According to ML-r2SCAN meta-GGA, Li6SrBa2B2O9 (P-1) has an isotopically pure average lattice thermal conductivity at 300 K (r2SCAN, BTE) of 1.78 W/m·K.

At the ML-r2SCAN+rVV10 level, sodium lead niobium sulfide (Na3Pb2NbS6) (C2/m) (at 300 K) shows a kL (no isotope scattering) of 1.01 W/m·K.

According to ML-r2SCAN meta-GGA, BiScIrO6 (Pna21) (at 300 K) has a kL (no isotope scattering) of 3.19 W/m·K.

According to ML-r2SCAN meta-GGA, Ba2ScNbO6 (Fm-3m) has an isotopically pure average lattice thermal conductivity at 300 K (r2SCAN, BTE) of 7.0 W/m·K.

At the ML-r2SCAN meta-GGA level, Ga4N2SeO2 (C2/m) (at 300 K) shows a kL (no isotope scattering) of 14.1 W/m·K.

At the ML-r2SCAN+rVV10 level, BaMg2Bi2 intermetallic (P-3m1) shows an isotopically pure average lattice thermal conductivity at 300 K (r2SCAN, BTE) of 6.3 W/m·K.

According to ML-r2SCAN+rVV10, potassium phosphide (K3P) (P6_3/mmc) has an isotopically pure average lattice thermal conductivity at 300 K (r2SCAN, BTE) of 0.98 W/m·K.

At the ML-r2SCAN+rVV10 level, Mg2InCr3S8 (R-3m) shows an isotopically pure average lattice thermal conductivity at 300 K (r2SCAN, BTE) of 12.1 W/m·K.

At the ML-r2SCAN+rVV10 level, alpha-SrBr2 (at 300 K) shows a kL (no isotope scattering) of 0.74 W/m·K.

At the ML-r2SCAN meta-GGA level, rubidium sodium lanthanum oxide (Rb2NaLaO3) (Pnma) shows an isotopically pure average lattice thermal conductivity at 300 K (r2SCAN, BTE) of 1.35 W/m·K.

According to ML-r2SCAN+U, MgCaMn2O6 (R3) (at 300 K) has a kL (no isotope scattering) of 11.8 W/m·K.

At the ML-r2SCAN meta-GGA level, ZrSr2GeO6 (Pnma) (temperature: 300) shows an isotopically pure average lattice thermal conductivity at 300 K (r2SCAN, BTE) of 4.2 W/m·K.

According to ML-r2SCAN meta-GGA, niobium cobalt aluminum antimonide (Nb2Co2AlSb) (I-42d) (at 300 K) has a kL (no isotope scattering) of 18.9 W/m·K.

At the ML-r2SCAN+rVV10 level, rubidium lithium cadmium telluride (RbLiCdTe2) (I-4m2) shows an isotopically pure average lattice thermal conductivity at 300 K (r2SCAN, BTE) of 1.07 W/m·K.

According to ML-r2SCAN meta-GGA, yttrium gallium oxide (YGaO3) (P6_3cm) (at 300 K) has a kL (no isotope scattering) of 11.3 W/m·K.

According to ML-r2SCAN+rVV10, copper tungsten selenide (Cu2WSe4) (P-42m) (at 300 K) has a kL (no isotope scattering) of 4.9 W/m·K.

At the ML-r2SCAN meta-GGA level, Zr2Sc4InCoO16 (Pmmm) (at 300 K) shows a kL (no isotope scattering) of 5.3 W/m·K.

At the ML-r2SCAN+rVV10 level, MgSn2O3 (Cmcm) shows an isotopically pure average lattice thermal conductivity at 300 K (r2SCAN, BTE) of 7.3 W/m·K.

According to ML-r2SCAN+rVV10, Ag2InAlTe4 (I-4) (at 300 K) has a kL (no isotope scattering) of 1.41 W/m·K.

At the ML-r2SCAN+rVV10 level, Pu2P2Se6 (P2_1/c) shows an isotopically pure average lattice thermal conductivity at 300 K (r2SCAN, BTE) of 1.16 W/m·K.

At the ML-r2SCAN+rVV10 level, NaSbS2 (C2/c) (at 300 K) shows a kL (no isotope scattering) of 1.44 W/m·K.

At the ML-r2SCAN+rVV10 level, SrZn2As2 (P-3m1) shows an isotopically pure average lattice thermal conductivity at 300 K (r2SCAN, BTE) of 5.6 W/m·K.

According to ML-r2SCAN meta-GGA, magnesium indium nitride (Mg3InN3) (P-31m) (at 300 K) has a kL (no isotope scattering) of 5.8 W/m·K.

At the ML-r2SCAN+rVV10 level, gallium indium telluride (GaInTe3) (Cm) (temperature: 300) shows an isotopically pure average lattice thermal conductivity at 300 K (r2SCAN, BTE) of 2.48 W/m·K.

According to ML-r2SCAN+rVV10, PtSb2S4 (P2_1/c) (temperature: 300) has an isotopically pure average lattice thermal conductivity at 300 K (r2SCAN, BTE) of 2.89 W/m·K.

According to ML-r2SCAN+rVV10, thallium barium tin telluride (Tl2BaSnTe4) (P-42_1c) (temperature: 300) has an isotopically pure average lattice thermal conductivity at 300 K (r2SCAN, BTE) of 0.303 W/m·K.

According to ML-r2SCAN+rVV10, InMgAsTe (R3m) (temperature: 300) has an isotopically pure average lattice thermal conductivity at 300 K (r2SCAN, BTE) of 12.7 W/m·K.

According to ML-r2SCAN+rVV10, silver cadmium gallium selenide (AgCd2GaSe4) (I-4) (temperature: 300) has an isotopically pure average lattice thermal conductivity at 300 K (r2SCAN, BTE) of 1.20 W/m·K.

According to ML-r2SCAN meta-GGA, lead cadmium sulfide (PbCdS2) (R-3m) (at 300 K) has a kL (no isotope scattering) of 1.31 W/m·K.

At the ML-r2SCAN+rVV10 level, cadmium beryllium selenide (Cd2BeSe3) (Cmc2_1) (at 300 K) shows a kL (no isotope scattering) of 4.7 W/m·K.

According to ML-r2SCAN meta-GGA, AgScSrSe2S (Cmcm) (at 300 K) has a kL (no isotope scattering) of 1.49 W/m·K.

According to ML-r2SCAN meta-GGA, LaMg2SbO6 (Pc) has an isotopically pure average lattice thermal conductivity at 300 K (r2SCAN, BTE) of 4.3 W/m·K.